Surrogate-model predictions for materials that may not exist

With ML-r2SCAN+rVV10, we obtain for amorphous 29Ga2O3–46.5SnO2–24.5ZnO (mol%) (remark: a learned potential made the glass) a mass density ρm of 5.93 g/cc.

Calculations on a-Hf0.52Zn0.48O0.874N0.431 with ML-r2SCAN+rVV10 (remark: a learned potential made the glass) yield a mass density ρm of 8.25 g/cc.

With ML-r2SCAN+rVV10, we obtain for amorphous 59.2SiO2–26.8Nb2O5–8.5B2O3–5.6Bi2O3 (mol%) (remark: a learned potential made the glass) a mass density ρm of 3.45 g/cc.

Calculations on amorphous Si70Ga14Ag12P4 oxide with ML-r2SCAN+rVV10 (remark: a learned potential made the glass) yield a mass density ρm of 2.91 g/cc.

With ML-r2SCAN+rVV10, we obtain for amorphous 49.7HfO2–29.1ZrO2–13.9La2O3–7.3Y2O3 (mol%) (remark: a learned potential made the glass) a mass density ρm of 7.22 g/cc.

Calculations on a-La20Ge5Te75 with ML-r2SCAN+rVV10 (remark: a learned potential made the glass) yield a mass density ρm of 5.72 g/cc.

With ML-r2SCAN+rVV10, we obtain for amorphous Ni65Ca35 oxide (remark: a learned potential made the glass) a mass density ρm of 4.50 g/cc.

Calculations on amorphous 62.1SrO–20.7Al2O3–17.2B2O3 (mol%) with ML-r2SCAN+rVV10 (remark: a learned potential made the glass) yield a mass density ρm of 3.61 g/cc.

With ML-r²SCAN, we obtain for a-Ti35Zr25B27Si13 (remark: a learned potential made the glass) a mass density ρm of 5.11 g/cc.

Calculations on amorphous 48.1In2O3–40TeO2–11.9SnO2 (mol%) with ML-r2SCAN+rVV10 (remark: a learned potential made the glass) yield a mass density ρm of 6.44 g/cc.

With ML-r²SCAN, we obtain for amorphous Mo37Hf42Ni21 (remark: a learned potential made the glass) a mass density ρm of 12.13 g/cc.

Calculations on amorphous Ni45Ti29W17Zr9 oxide with ML-r2SCAN+rVV10 (remark: a learned potential made the glass) yield a mass density ρm of 5.41 g/cc.